Machine-learning estimates, not calculations

{"compound": "4H-silicon carbide", "system": "magnesium-gold pair (Mg_Si–Au_Si)", "method": "ML-predicted HSE", "remark": "shallow levels aren't counted", "E(−1/0) - E_VBM [eV]": 0.71}